{"compound": "Sr2P6O17", "space_group": "P21, #4", "system": "interstitial S, in the growth that favours it most", "method": "ML-r²SCAN with HSE06 band edges", "remark": "further charges may be stable", "formation energy (E_F = E_g/2) [eV]": 2.23}
{"compound": "BaCsB3O6", "space_group": "P321, #150", "system": "Zr-on-Cs substitution, in the growth that favours it most", "method": "ML-r²SCAN with HSE06 band edges", "remark": "further charges may be stable", "formation energy (E_F = E_g/2) [eV]": 1.91}
{"compound": "ordered CdSe0.75S0.25", "space_group": "Pmn21, #31", "system": "interstitial Li", "method": "an ML model of the study of a defect (r²SCAN, against HSE06's band edges)", "remark": "further charges may be stable", "mid-gap defect formation energy in the most favourable chemical-potential limit [eV]": -0.27}
{"compound": "BiYO3", "space_group": "R-3", "system": "O vacancy", "method": "an ML model of the study of a defect (r²SCAN, against HSE06's band edges)", "remark": "further charges may be stable", "mid-gap defect formation energy in the most favourable chemical-potential limit [eV]": 1.60}
{"compound": "Hf2CaO5", "space_group": "Pbam, #55", "system": "Hf antisite on the Ca site, in the growth that favours it most", "method": "ML-r²SCAN with HSE06 band edges", "remark": "further charges may be stable", "formation energy (E_F = E_g/2) [eV]": -2.27}
{"compound": "Nb2SnO6", "space_group": "C2/c, #15", "system": "Ti-on-Nb substitution, in the growth that favours it most", "method": "ML-r²SCAN with HSE06 band edges", "remark": "further charges may be stable", "formation energy (E_F = E_g/2) [eV]": -0.04}
{"compound": "Fr2OHCl", "space_group": "P21/m, #11", "system": "interstitial O, in the growth that favours it most", "method": "ML-r²SCAN with HSE06 band edges", "remark": "further charges may be stable", "formation energy (E_F = E_g/2) [eV]": 1.74}
{"compound": "ordered BeSn0.5Ge0.5As2", "space_group": "I-4, #82", "system": "Si-on-As substitution, in the growth that favours it most", "method": "ML-r²SCAN with HSE06 band edges", "remark": "further charges may be stable", "formation energy (E_F = E_g/2) [eV]": 1.14}
{"compound": "YF3", "space_group": "Cmcm, #63", "system": "interstitial F, in the growth that favours it most", "method": "ML-r²SCAN with HSE06 band edges", "remark": "further charges may be stable", "formation energy (E_F = E_g/2) [eV]": 0.28}
{"compound": "InScLa2O6", "space_group": "P21/c, #14", "system": "vanadium-on-La substitution, in the growth that favours it most", "method": "ML-r²SCAN with HSE06 band edges", "remark": "further charges may be stable", "formation energy (E_F = E_g/2) [eV]": 1.81}
{"compound": "ordered AlSb0.75As0.25", "space_group": "P-43m, #215", "system": "Te-on-Sb substitution, in the growth that favours it most", "method": "ML-r²SCAN+rVV10 with HSE06 band edges", "remark": "further charges may be stable", "formation energy (E_F = E_g/2) [eV]": 0.20}
{"compound": "RhRbO2", "space_group": "R-3m, #166", "system": "Rb vacancy, in the growth that favours it most", "method": "ML-r²SCAN with HSE06 band edges", "remark": "further charges may be stable", "formation energy (E_F = E_g/2) [eV]": -0.20}
{"compound": "SrC2", "space_group": "Cmce, #64", "system": "Fe-on-Sr substitution, in the growth that favours it most", "method": "ML-r²SCAN with HSE06 band edges", "remark": "further charges may be stable", "formation energy (E_F = E_g/2) [eV]": 3.21}
{"compound": "Cd2Na3SbO6", "space_group": "C2/m, #12", "system": "Na vacancy", "method": "an ML model of the study of a defect (r²SCAN, against HSE06's band edges, with one trapped carrier's self-interaction removed)", "remark": "further charges may be stable", "mid-gap defect formation energy in the most favourable chemical-potential limit [eV]": 1.16}
{"compound": "LuVO4", "space_group": "I41/amd", "system": "Si on V's site, in the growth that favours it most", "method": "ML-r²SCAN with HSE06 band edges", "remark": "further charges may be stable", "formation energy (E_F = E_g/2) [eV]": 0.50}
{"compound": "CdAg2GeSe4", "space_group": "I-4, #82", "system": "Ge vacancy, in the growth that favours it most", "method": "ML-r²SCAN with HSE06 band edges", "remark": "further charges may be stable", "formation energy (E_F = E_g/2) [eV]": 2.12}
{"compound": "CaSnS3", "space_group": "Pnma", "system": "interstitial S, in the growth that favours it most", "method": "ML-r²SCAN with HSE06 band edges", "remark": "further charges may be stable", "formation energy (E_F = E_g/2) [eV]": 1.63}
{"compound": "MnCaLi3N3", "space_group": "R-3, #148", "system": "Mn antisite on the Li site, in the growth that favours it most", "method": "ML-r²SCAN with HSE06 band edges", "remark": "further charges may be stable", "formation energy (E_F = E_g/2) [eV]": 0.92}
{"compound": "YSi2N3", "space_group": "Amm2, #38", "system": "interstitial Y, in the growth that favours it most", "method": "ML-r²SCAN with HSE06 band edges", "remark": "further charges may be stable", "formation energy (E_F = E_g/2) [eV]": 5.40}
{"compound": "HfRbAsS", "space_group": "R3m, #160", "system": "S vacancy, in the growth that favours it most", "method": "ML-r²SCAN with HSE06 band edges", "remark": "further charges may be stable", "formation energy (E_F = E_g/2) [eV]": 0.69}
{"compound": "Ar2Sr3Zr3Se13", "space_group": "I-4c2", "system": "Sr on Zr's site, in the growth that favours it most", "method": "ML-r²SCAN+rVV10 with HSE06 band edges", "remark": "further charges may be stable", "formation energy (E_F = E_g/2) [eV]": 1.63}
{"compound": "HgCu2SiTe3S", "space_group": "Cm, #8", "system": "Co-on-Cu substitution, in the growth that favours it most", "method": "ML-r²SCAN+rVV10 with HSE06 band edges", "remark": "further charges may be stable", "formation energy (E_F = E_g/2) [eV]": 1.00}
{"compound": "In2BaP2", "space_group": "P63/mmc, #194", "system": "Ba vacancy, in the growth that favours it most", "method": "ML-r²SCAN+rVV10 with HSE06 band edges", "remark": "further charges may be stable", "formation energy (E_F = E_g/2) [eV]": 0.51}
{"compound": "GaTeCl", "space_group": "Pnnm, #58", "system": "N-on-Te substitution, in the growth that favours it most", "method": "ML-r²SCAN+rVV10 with HSE06 band edges", "remark": "further charges may be stable", "formation energy (E_F = E_g/2) [eV]": 1.86}
{"compound": "Cs3BF6", "space_group": "Cmc21, #36", "system": "interstitial H, in the growth that favours it most", "method": "ML-r²SCAN with HSE06 band edges", "remark": "further charges may be stable", "formation energy (E_F = E_g/2) [eV]": 1.08}
{"compound": "Al2CrO6", "space_group": "C2/c, #15", "system": "interstitial F", "method": "an ML model of the study of a defect (r²SCAN, against HSE06's band edges)", "remark": "further charges may be stable", "mid-gap defect formation energy in the most favourable chemical-potential limit [eV]": 1.91}
{"compound": "InAlN2", "space_group": "Pna21", "system": "interstitial B, in the growth that favours it most", "method": "ML-r²SCAN with HSE06 band edges", "remark": "further charges may be stable", "formation energy (E_F = E_g/2) [eV]": 2.96}
{"compound": "ordered Mg0.5Zn4.5InTe6", "space_group": "R3m, #160", "system": "Mg antisite on the Te site, in the growth that favours it most", "method": "ML-r²SCAN+rVV10 with HSE06 band edges", "remark": "further charges may be stable", "formation energy (E_F = E_g/2) [eV]": 2.63}
{"compound": "ordered CaZr0.5Ti0.5SiO5", "space_group": "P-1, #2", "system": "vanadium-on-Ca substitution, in the growth that favours it most", "method": "ML-r²SCAN with HSE06 band edges", "remark": "further charges may be stable", "formation energy (E_F = E_g/2) [eV]": -0.03}
{"compound": "ordered Ba0.5Sr0.5MoO4", "space_group": "I-4m2, #119", "system": "La-on-Ba substitution, in the growth that favours it most", "method": "ML-r²SCAN with HSE06 band edges", "remark": "further charges may be stable", "formation energy (E_F = E_g/2) [eV]": -1.26}
{"compound": "zinc-blende MgS", "system": "interstitial Cu, in the growth that favours it most", "method": "ML-r²SCAN with HSE06 band edges", "remark": "further charges may be stable", "formation energy (E_F = E_g/2) [eV]": 1.37}
{"compound": "Be2Si2As3P", "space_group": "C2", "system": "Ge on Be's site, in the growth that favours it most", "method": "ML-r²SCAN with HSE06 band edges", "remark": "further charges may be stable", "formation energy (E_F = E_g/2) [eV]": 1.20}